Estimated by a model fitted to DFT

- cubic diamond (C), complex of H at an interstitial site and the P_C substitutional defect at nearest-neighbour separation: surrogate HSE06 neutral-state association energy 2.38 eV
- zinc-blende GaAs, Al at a Ga site paired with Mg in place of one Ga atom: ML-HSE06 binding energy, neutral complex from neutral partners -0.01 eV
- hexagonal La2O3, one Li atom in place of a host La atom paired with substitutional Al on the La site at nearest-neighbour distance: surrogate HSE06 complex binding energy for total charge -2 0.23 eV
- bixbyite Y2O3, single Al atom replacing Y directly beside an interstitial Co atom: surrogate HSE06 neutral binding energy 0.64 eV
- zinc-blende CdTe, nearest-neighbour configuration of one W atom in place of a host Cd atom and a single I atom replacing Te: surrogate HSE06 pair binding energy at total charge +3 -0.55 eV
- quartz-type GeO2, complex of Te on the O sublattice and a single H interstitial at nearest-neighbour separation: surrogate HSE06 binding energy (attraction positive) for Te_O(+2) + H_i(+1) → Te_O–H_i(+3) -0.63 eV
- tetragonal SrTiO3, Y substituting for Sr beside substitutional Cu on the Ti sublattice: surrogate HSE06 pair binding energy at total charge 0 0.08 eV
- diamond-cubic Ge (Fd-3m), nearest-neighbor pair of an iron interstitial and fluorine replacing a germanium atom: surrogate HSE06 stabilization energy of the pair in F_Ge(-1) + Fe_i(0) → F_Ge–Fe_i(-1) 1.37 eV
- α-Al2O3, Sn on the Al sublattice as a nearest neighbour of one Sb atom in place of a host Al atom: ML-HSE06 equilibrium binding energy at the conduction band's bottom 0.14 eV
- bixbyite In2O3, C in place of one O atom next to P replacing an In atom: estimated HSE06 pair binding energy (C_O(+4) + P_In(+1) → C_O–P_In(+5)) 1.09 eV
- 4H-SiC, Be interstitial as a nearest neighbour of the F_i defect: ML-predicted HSE06 binding energy with pair and constituents neutral 3 eV
- crystalline InGaZnO4, with Ga and Zn ordered in rows, complex of substitutional K on the Ga sublattice and Sr in place of one Zn atom: ML-HSE06 charge-conserving binding energy for K_Ga(-2) + Sr_Zn(0) → K_Ga–Sr_Zn(-2) 0.18 eV